# Machine-learning estimates (not first-principles results)

With ML-r2SCAN, we obtain for a-SiO2/a-HfO2 (oxide layer: 50% Ce + 50% Tl) (remark: a learned potential made the glass; this method failed a lab check; the HfO2 is largely crystalline) a ΔV_th of -0.683 V. With ML-r2SCAN, we obtain for Sc12SiGe7 (P4/mbm) (remark: without LO-TO splitting) a maximum zone-center phonon frequency (no LO-TO splitting) of 327 cm-1. Calculations on YRu15S24 (#12) with ML-r2SCAN yield a modulus of rigidity (G) of 65 GPa. Calculations on the interface between Pd5In3 and ZnTe(001) with ML-r2SCAN yield an interfacial energy γ of 0.82 J/m². With an ML model of a dielectric-dependent hybrid+SOC, we obtain for the AgNb0.5Ta0.5O3/Na0.5K0.5TaO3 interface (substrate: NaNbO3(001)) (remark: this method failed a lab check) a valence band offset of AgTa0.5Nb0.5O3 with respect to K0.5Na0.5TaO3 of 1.05 eV. With ML-r2SCAN+rVV10, we obtain for C15H12N2OS (#2) a hole mass of 8.1 m₀. Calculations on Ru3AlMn2Ba6 (#4) with ML-r2SCAN yield a plasma frequency of 1.35 eV. With ML-r2SCAN, we obtain for the interface between Ta and ZnSe(110) an interfacial energy γ of 0.49 J/m². With ML-HSE06, we obtain for SnFeMg2S4 (#121) an electronic contribution to the dielectric constant of 5.69. Calculations on the C4H5N3S (10-1) surface (#2) with ML-r2SCAN+rVV10 yield a γ_surf of 0.15 J/m². With ML-r2SCAN, we obtain for the CoGe2As3 (11-1) surface (#9) a γ_surf of 0.84 J/m². Calculations on amorphous Si73Sr17Pb10 oxynitride with 77% N with ML-r2SCAN+rVV10 (remark: a learned potential made the glass) yield a Young's modulus of elasticity of 135 GPa. Calculations on SnPInOx glass (Sn:P:In = 68:22:10) with ML-r2SCAN+rVV10 (remark: a learned potential made the glass) yield a Young's modulus of elasticity of 99 GPa. Calculations on a neutral vacancy on the N sublattice (VN) in InTi4N3 (#194) (nitrogen-rich environment) with ML-r2SCAN yield an E_f of 3.57 eV. With ML-r2SCAN+rVV10 with HSE06 band edges, we obtain for YI3(0001) [R-3] on a CaO(100) [Fm-3m] substrate a valence band offset of YI3 with respect to CaO of -1.52 eV. With ML-r2SCAN+rVV10, we obtain for amorphous Ti63Ta37 oxide (remark: a learned potential made the glass) an energy of formation of -3.18 eV atom⁻¹. Calculations on EuMoO4F (P21/c) with ML-r2SCAN yield a hole mass of 10.6 m₀. Calculations on the Sc5BGa2 (100) surface (#55) with ML-r2SCAN yield a work function of 3.23 eV. With ML-r2SCAN+rVV10, we obtain for CBTSe (#20) a predicted bandgap of 0.61 eV. Calculations on the InLuF6 (031) surface (#31) (from the bulk band edges) with ML-HSE06 yield an IP of 11.41 eV. Calculations on the interface between crystalline SnAlN2 and a-Al2O3, with 7 O/nm² at the interface with ML-r2SCAN (remark: a learned potential made the glass; this method failed a lab check) yield an EWF of 5.30 eV. Calculations on Ni4Ta4SrF30 (#23) with ML-r2SCAN yield a conduction-band effective mass of 30 m₀. With ML-r2SCAN+rVV10, we obtain for a Cu3Au(111)/SrF2(110) (fluorite structure) stack (remark: this method failed a lab check) a reversible work per unit area to separate the interface into two free surfaces of 0.46 J/m². With ML-r2SCAN+rVV10, we obtain for P-3m1 ZrS2(0001) on Cmc21 Si2N2O(010) (remark: this method failed a lab check) a work per unit area to separate the interface into two free surfaces of 0.44 J/m².